Values estimated by a neural network (not calculations).

Pt3Sn(111)/Sc2Si2O7(111) (thortveitite structure) stack; ML-r²SCAN+rVV10 with HSE06 band edges; n-type SBH 2.7 eV
Ru(0001)/CdF2(110) (fluorite structure) stack; ML-r²SCAN+rVV10 with HSE06 band edges; n-type SBH 0.7 eV
Li(110) on YAlO3(010) (orthorhombic perovskite structure); ML-r²SCAN+rVV10 with HSE06 band edges; n-type SBH 2.8 eV
Bi(0001)/Sr-terminated SrSnO3(010) (orthorhombic perovskite structure) stack; ML-r²SCAN+rVV10 with HSE06 band edges; n-type SBH 1.3 eV
Ba(110)/Ga2O3(100) (β-gallia structure) stack; ML-r²SCAN+rVV10 with HSE06 band edges; n-type SBH -0.3 eV
Au(001) on CaCO3(10−14) (calcite structure); ML-r²SCAN+rVV10 with HSE06 band edges; n-type SBH 4.4 eV
K(110)/TiO2(100) (rutile structure) stack; ML-r²SCAN+rVV10 with HSE06 band edges; n-type SBH 0.2 eV
TiAl(101) on Sn-ended SrSnO3(010) (orthorhombic perovskite structure); ML-r²SCAN+rVV10 with HSE06 band edges; n-type SBH 0.1 eV